| Crystal | Symmetry | Case | Method | Remark | Result |
|---|---|---|---|---|---|
| tetragonal ordered AlAs0.5P0.5 | P-4m2, no. 115 | hydrogen in an interstitial position (H_i), in the growth environment that most promotes this defect | ML-r2SCAN with HSE06 band edges | further charges may be stable | formation energy with Fermi level in mid gap 1.87 eV |
| monoclinic BaSiP2O8 | C2/m, no. 12 | aluminum substitutional on silicon (Al_Si), in the growth environment that most promotes this defect | ML-r2SCAN with HSE06 band edges | further charges may be stable | formation energy with Fermi level in mid gap -1.19 eV |
| cotunnite-type calcium fluoride | - | tellurium in an interstitial position (Te_i) | an ML model of the study of a defect (r2SCAN, against HSE06's band edges) | further charges may be stable | defect's formation energy in mid-gap, under the growth that favours it 6.50 eV |
| Ba2OTe | P4/nmm | N on O's site, in the growth that favours it most | ML-r2SCAN+rVV10 with HSE06 band edges | further charges may be stable | formation energy with Fermi level in mid gap 1.36 eV |
| tetragonal Ca3HgSe4 | P-4m2, no. 115 | indium substitutional on calcium (In_Ca), in the growth environment that most promotes this defect | ML-r2SCAN+rVV10 with HSE06 band edges | further charges may be stable | formation energy with Fermi level in mid gap -0.10 eV |
| rhombohedral MgYPO | R-3m, no. 166 | vacant magnesium site (Va_Mg), in the growth environment that most promotes this defect | ML-r2SCAN with HSE06 band edges | further charges may be stable | formation energy with Fermi level in mid gap 1.46 eV |
| orthorhombic Mg2CdSe3 | Fdd2, no. 43 | antisite selenium on the cadmium sublattice (Se_Cd), in the growth environment that most promotes this defect | ML-r2SCAN with HSE06 band edges | further charges may be stable | formation energy with Fermi level in mid gap 1.69 eV |
| orthorhombic CdSiN2 | Pna21, no. 33 | carbon substitutional on nitrogen (C_N) | an ML model of the study of a defect (r2SCAN+rVV10, against HSE06's band edges) | further charges may be stable | defect's formation energy in mid-gap, under the growth that favours it 3.47 eV |
| BiScTe3 | R3m | N on Te's site, in the growth that favours it most | ML-r2SCAN+rVV10 with HSE06 band edges | further charges may be stable | formation energy with Fermi level in mid gap 1.31 eV |
| CdZn4Se5 | R3m | interstitial Zn, in the growth that favours it most | ML-r2SCAN with HSE06 band edges | further charges may be stable | formation energy with Fermi level in mid gap 1.38 eV |
| triclinic Ga2SiO5 | P-1, no. 2 | fluorine substitutional on oxygen (F_O), in the growth environment that most promotes this defect | ML-r2SCAN with HSE06 band edges | further charges may be stable | formation energy with Fermi level in mid gap -0.18 eV |
| tetragonal magnesium germanium arsenide (MgGeAs2) | I-42d, no. 122 | aluminum substitutional on germanium (Al_Ge) | an ML model of the study of a defect (r2SCAN, against HSE06's band edges) | further charges may be stable | defect's formation energy in mid-gap, under the growth that favours it 0.21 eV |
| orthorhombic aluminum phosphate (AlPO4) | Cmcm, no. 63 | lithium in an interstitial position (Li_i) | an ML model of the study of a defect (r2SCAN, against HSE06's band edges, with one trapped carrier's self-interaction removed) | further charges may be stable | defect's formation energy in mid-gap, under the growth that favours it 0.91 eV |
| orthorhombic Mg2GeS4 | Pnma, no. 62 | platinum substitutional on germanium (Pt_Ge) | an ML model of the study of a defect (r2SCAN, against HSE06's band edges, with one trapped carrier's self-interaction removed) | further charges may be stable | defect's formation energy in mid-gap, under the growth that favours it 2.10 eV |
| orthorhombic Pd2Ca3O7 | Cmc21, no. 36 | arsenic substitutional on oxygen (As_O) | an ML model of the study of a defect (r2SCAN, against HSE06's band edges) | further charges may be stable | defect's formation energy in mid-gap, under the growth that favours it 5.82 eV |
| barite (barium sulfate) | - | hydrogen in an interstitial position (H_i), in the growth environment that most promotes this defect | ML-r2SCAN with HSE06 band edges | further charges may be stable | formation energy with Fermi level in mid gap 1.82 eV |
| trigonal boron arsenate (BAsO4) | P3121, no. 152 | hydrogen in an interstitial position (H_i), in the growth environment that most promotes this defect | ML-r2SCAN with HSE06 band edges | further charges may be stable | formation energy with Fermi level in mid gap 1.31 eV |
| orthorhombic yttrium borate (YBO3) | Pnma, no. 62 | oxygen self-interstitial (O_i), in the growth environment that most promotes this defect | ML-r2SCAN with HSE06 band edges | further charges may be stable | formation energy with Fermi level in mid gap 1.28 eV |
| alpha-bismuth tantalate | - | iron in an interstitial position (Fe_i) | an ML model of the study of a defect (r2SCAN, against HSE06's band edges) | further charges may be stable | defect's formation energy in mid-gap, under the growth that favours it 0.39 eV |
| monoclinic CdGa4S7 | Pc, no. 7 | hydrogen in an interstitial position (H_i), in the growth environment that most promotes this defect | ML-r2SCAN with HSE06 band edges | further charges may be stable | formation energy with Fermi level in mid gap 1.07 eV |
| InGeS | R-3m | S vacancy, in the growth that favours it most | ML-r2SCAN with HSE06 band edges | further charges may be stable | formation energy with Fermi level in mid gap 1.21 eV |
| monoclinic AlMgLiSe3 | Cc, no. 9 | hydrogen in an interstitial position (H_i) | an ML model of the study of a defect (r2SCAN, against HSE06's band edges) | further charges may be stable | defect's formation energy in mid-gap, under the growth that favours it 1.80 eV |
| orthorhombic Sn6Rb2K4Te9 | Pnma, no. 62 | fluorine substitutional on tellurium (F_Te) | an ML model of the study of a defect (r2SCAN, against HSE06's band edges) | further charges may be stable | defect's formation energy in mid-gap, under the growth that favours it 1.17 eV |
| monoclinic ordered Cs9Te1.5Se1.5As | P21/c, no. 14 | antisite cesium on the tellurium sublattice (Cs_Te), in the growth environment that most promotes this defect | ML-r2SCAN+rVV10 with HSE06 band edges | further charges may be stable | formation energy with Fermi level in mid gap 0.74 eV |
| trigonal NbBaSbO6 | P-31c, no. 163 | lanthanum substitutional on barium (La_Ba), in the growth environment that most promotes this defect | ML-r2SCAN with HSE06 band edges | further charges may be stable | formation energy with Fermi level in mid gap -0.75 eV |
| tetragonal Al2CaSe4 | P4/nbm, no. 125 | vacant aluminum site (Va_Al), in the growth environment that most promotes this defect | ML-r2SCAN+rVV10 with HSE06 band edges | further charges may be stable | formation energy with Fermi level in mid gap 1.64 eV |
| monoclinic AlSr2GeP | P21/m, no. 11 | arsenic substitutional on phosphorus (As_P), in the growth environment that most promotes this defect | ML-r2SCAN+rVV10 with HSE06 band edges | further charges may be stable | formation energy with Fermi level in mid gap 0.12 eV |
| cubic SiAs4Se8 | F-43m, no. 216 | nitrogen substitutional on selenium (N_Se), in the growth environment that most promotes this defect | ML-r2SCAN+rVV10 with HSE06 band edges | further charges may be stable | formation energy with Fermi level in mid gap 2.13 eV |
| trigonal MgSr2BaSi2O8 | P-3m1, no. 164 | bromine substitutional on oxygen (Br_O), in the growth environment that most promotes this defect | ML-r2SCAN with HSE06 band edges | further charges may be stable | formation energy with Fermi level in mid gap 2.72 eV |
| tetragonal InCd2AgSe4 | I-42m, no. 121 | magnesium substitutional on indium (Mg_In), in the growth environment that most promotes this defect | ML-r2SCAN+rVV10 with HSE06 band edges | further charges may be stable | formation energy with Fermi level in mid gap 0.57 eV |
| hexagonal Te2S | P63mc, no. 186 | arsenic substitutional on sulfur (As_S), in the growth environment that most promotes this defect | ML-r2SCAN+rVV10 with HSE06 band edges | further charges may be stable | formation energy with Fermi level in mid gap 0.79 eV |
| tetragonal ordered AgIn0.5Ga0.5Te2 | I-4, no. 82 | cobalt substitutional on gallium (Co_Ga), in the growth environment that most promotes this defect | ML-r2SCAN+rVV10 with HSE06 band edges | further charges may be stable | formation energy with Fermi level in mid gap 0.50 eV |